Estimated by a model fitted to DFT

Task: estimate the ML-estimated r2SCAN+rVV10 result for MgI2(0001) with a Tm(0001) overlayer (remark: this method failed a lab check: work of separation).
Answer: ideal work of separation 0.6 J/m²

Q: What does ML-estimated r2SCAN+rVV10 give for ZrSiO4(110) with a NaRhO2(10-14) overlayer?
A: The ideal work of separation is 1.1 J/m².

Q: What does ML-estimated r2SCAN+rVV10 give for CoPt(101) with a Ni3C(10-14) overlayer?
A: The ideal work of separation is 3.8 J/m².

Q: What does ML-estimated r2SCAN+rVV10 give for MgCN2(01-12) with a LuS(100) overlayer (remark: this method failed a lab check: work of separation)?
A: The ideal work of separation is 0.7 J/m².

Task: estimate the ML-estimated r2SCAN+rVV10 result for Pm-3m SrTiO3(110) on I-42d CaGeN2(110).
Answer: ideal work of separation 1.2 J/m²

Q: What does ML-estimated r2SCAN+rVV10 give for Sr2NI(0001) with a MgI2(0001) overlayer?
A: The ideal work of separation is 0.1 J/m².

Q: What does ML-estimated r2SCAN+rVV10 give for Cmcm CaTi2O4(001) on P6/mmm TaB2(10-12)?
A: The ideal work of separation is 2 J/m².

Task: estimate the ML-estimated r2SCAN+rVV10 result for TiW(110) [bcc (110)] with a LaRu2(110) overlayer.
Answer: ideal work of separation 4.6 J/m²

Q: What does ML-estimated r2SCAN+rVV10 give for Sr2NI(0001) with a HfIr3(110) overlayer (remark: this method failed a lab check: work of separation)?
A: The ideal work of separation is 0.7 J/m².

Task: estimate the ML-estimated r2SCAN+rVV10 result for Pmmn Cu3Ge(001) on P63mc CdBr2(0001) [4H polytype] (remark: this method failed a lab check: work of separation).
Answer: ideal work of separation 0.3 J/m²

Task: estimate the ML-estimated r2SCAN+rVV10 result for Pt(111) with a TiAl(101) overlayer.
Answer: ideal work of separation 5.9 J/m²

Q: What does ML-estimated r2SCAN+rVV10 give for Pd2Si(11-21) with a NbB2(0001) overlayer?
A: The ideal work of separation is 4.1 J/m².

Task: estimate the ML-estimated r2SCAN+rVV10 result for ZnGeAs2(100) with a Ta2B(001) overlayer (remark: this method failed a lab check: work of separation).
Answer: ideal work of separation 2.8 J/m²

Q: What does ML-estimated r2SCAN+rVV10 give for rhombohedral BaTiO3(11-20) with a RbTmS2(10-14) overlayer?
A: The ideal work of separation is 0.8 J/m².

Task: estimate the ML-estimated r2SCAN+rVV10 result for SrPd5(0001) with a bcc W(100) overlayer.
Answer: ideal work of separation 4.9 J/m²

Task: estimate the ML-estimated r2SCAN+rVV10 result for LaN(100) with a Ti2InN(0001) overlayer (remark: this method failed a lab check: work of separation).
Answer: ideal work of separation 2.3 J/m²